Q: What does ML-HSE06 + spin-orbit coupling give for In0.1875Al0.8125Sb/InAs on InAs(110) (remark: this method failed a lab check)?
A: The conduction band offset (InAs relative to In₀.₁₈₇₅Al₀.₈₁₂₅Sb) is -1.28 eV.

Q: What does ML-HSE06 + spin-orbit coupling give for AlAs0.25P0.75/Al0.25Ga0.75As0.9375Sb0.0625 on Al0.5Ga0.5As(001) (remark: this method failed a lab check)?
A: The conduction band offset (Al₀.₂₅Ga₀.₇₅As₀.₉₃₇₅Sb₀.₀₆₂₅ relative to AlAs₀.₂₅P₀.₇₅) is 0.42 eV.

Task: estimate the ML-HSE06 + spin-orbit coupling result for the InₓAl₁₋ₓAs (x = 0.6875)/InₓAl₁₋ₓAs (x = 0.75) interface, (110) orientation, at the in-plane lattice constant of GaSb (remark: this method failed a lab check).
Answer: conduction band offset (In₀.₇₅Al₀.₂₅As relative to In₀.₆₈₇₅Al₀.₃₁₂₅As) -0.05 eV

Q: What does ML-HSE06 + spin-orbit coupling give for the InAs₁₋ₓSbₓ (x = 0.125)/AlSb interface, (001) orientation, at the in-plane lattice constant of InP (remark: this method failed a lab check)?
A: The conduction band offset (AlSb relative to InAs₀.₈₇₅Sb₀.₁₂₅) is 1.03 eV.

Q: What does ML-HSE06 + spin-orbit coupling give for Si0.9375Sn0.0625/Ge on Si(001) (remark: this method failed a lab check)?
A: The conduction band offset (Ge relative to Si₀.₉₃₇₅Sn₀.₀₆₂₅) is 0.42 eV.

Task: estimate the ML-HSE06 + spin-orbit coupling result for the In₀.₁₂₅Al₀.₈₁₂₅Ga₀.₀₆₂₅N/ZnO interface, (0001) orientation, at the in-plane lattice constant of Mg₀.₃₇₅Zn₀.₆₂₅O (remark: this method failed a lab check).
Answer: conduction band offset (ZnO relative to In₀.₁₂₅Al₀.₈₁₂₅Ga₀.₀₆₂₅N) -0.94 eV

Task: estimate the ML-HSE06 + spin-orbit coupling result for Zn0.875Mg0.125S0.4375Se0.3125Te0.25/Al0.3125Ga0.6875P on GaAs0.75P0.25(001) (remark: this method failed a lab check).
Answer: conduction band offset (Al₀.₃₁₂₅Ga₀.₆₈₇₅P relative to Zn₀.₈₇₅Mg₀.₁₂₅S₀.₄₃₇₅Se₀.₃₁₂₅Te₀.₂₅) -0.13 eV

Q: What does ML-HSE06 + spin-orbit coupling give for the ZnₓMg₁₋ₓSe (x = 0.5625)/In₀.₃₇₅Al₀.₆₂₅As₀.₅P₀.₅ interface, (001) orientation, at the in-plane lattice constant of GaAs₀.₂₅P₀.₇₅ (remark: this method failed a lab check)?
A: The conduction band offset (In₀.₃₇₅Al₀.₆₂₅As₀.₅P₀.₅ relative to Zn₀.₅₆₂₅Mg₀.₄₃₇₅Se) is -0.18 eV.

Task: estimate the ML-HSE06 + spin-orbit coupling result for the InAs/GaAs₁₋ₓSbₓ (x = 0.5625) interface, (001) orientation, at the in-plane lattice constant of GaSb (remark: this method failed a lab check).
Answer: conduction band offset (GaAs₀.₄₃₇₅Sb₀.₅₆₂₅ relative to InAs) 0.46 eV

Q: What does ML-HSE06 + spin-orbit coupling give for Si0.75Ge0.25/In0.5625Al0.4375As0.75Sb0.25 on Si(001) (remark: this method failed a lab check)?
A: The conduction band offset (In₀.₅₆₂₅Al₀.₄₃₇₅As₀.₇₅Sb₀.₂₅ relative to Si₀.₇₅Ge₀.₂₅) is 0.09 eV.

Task: estimate the ML-HSE06 + spin-orbit coupling result for the InₓGa₁₋ₓSb (x = 0.4375)/In₀.₁₂₅Al₀.₈₇₅As₀.₄₃₇₅Sb₀.₅₆₂₅ interface, (001) orientation, at the in-plane lattice constant of In₀.₁₂₅Al₀.₈₇₅Sb (remark: this method failed a lab check).
Answer: conduction band offset (In₀.₁₂₅Al₀.₈₇₅As₀.₄₃₇₅Sb₀.₅₆₂₅ relative to In₀.₄₃₇₅Ga₀.₅₆₂₅Sb) 0.40 eV

Q: What does ML-HSE06 + spin-orbit coupling give for the InₓGa₁₋ₓAs (x = 0.875)/InₓGa₁₋ₓSb (x = 0.1875) interface, (001) orientation, at the in-plane lattice constant of GaSb (remark: this method failed a lab check)?
A: The conduction band offset (In₀.₁₈₇₅Ga₀.₈₁₂₅Sb relative to In₀.₈₇₅Ga₀.₁₂₅As) is 0.80 eV.

Task: estimate the ML-HSE06 + spin-orbit coupling result for the CdₓMg₁₋ₓSe (x = 0.75)/MgTe interface, (001) orientation, at the in-plane lattice constant of CdSe₀.₇₅Te₀.₂₅ (remark: this method failed a lab check).
Answer: conduction band offset (MgTe relative to Cd₀.₇₅Mg₀.₂₅Se) 1.51 eV

Task: estimate the ML-HSE06 + spin-orbit coupling result for the InP/In₀.₂₅Al₀.₇₅As₀.₁₈₇₅Sb₀.₈₁₂₅ interface, (001) orientation, at the in-plane lattice constant of GaAs₀.₂₅Sb₀.₇₅ (remark: this method failed a lab check).
Answer: conduction band offset (In₀.₂₅Al₀.₇₅As₀.₁₈₇₅Sb₀.₈₁₂₅ relative to InP) 0.80 eV

Q: What does ML-HSE06 + spin-orbit coupling give for In0.3125Ga0.6875As0.5625Sb0.4375/In0.5Al0.1875Ga0.3125As on InP(001) (remark: this method failed a lab check)?
A: The conduction band offset (In₀.₅Al₀.₁₈₇₅Ga₀.₃₁₂₅As relative to In₀.₃₁₂₅Ga₀.₆₈₇₅As₀.₅₆₂₅Sb₀.₄₃₇₅) is -0.11 eV.

Q: What does ML-HSE06 + spin-orbit coupling give for Si0.625Ge0.375/Si0.25Ge0.6875Sn0.0625 on Ge(110) (remark: this method failed a lab check)?
A: The conduction band offset (Si₀.₂₅Ge₀.₆₈₇₅Sn₀.₀₆₂₅ relative to Si₀.₆₂₅Ge₀.₃₇₅) is 0.22 eV.